Rough figures, taken from calculations and perturbed at random

Crystal  Space group  System  Method  Remark  Result
hexagonal boron nitride  -  H in an interstitial position (H_{i})  approximate HSE06 hybrid DFT  -  E_CBM - E(+1/-1) 2.61 eV
zinc-blende aluminum arsenide  F-43m, No. 216  O replacing As (O_{As})  approximate HSE06 hybrid DFT  -  donor ionization energy (+1/0) 0.55 eV
alpha-gallium nitride  -  As-Be pair (As_{N}–Be_{Ga})  approximate HSE06 hybrid DFT  As_N–Be_Ga can rearrange into a lower defect  E_CBM - E(+2/+1) 2.68 eV
w-aluminum nitride  -  Ti-H pair (Ti_{Al}–H_{i})  approximate HSE06 hybrid DFT  -  E_CBM - E(-1/-2) -0.04 eV